Surrogate-model predictions

Compound; Theory; Interface separation energy [J m-2]
Sb(011̄5) [R3̄m] with an YZn(100) [Pm3̄m] overlayer; surrogate r2SCAN+rVV10; 2.28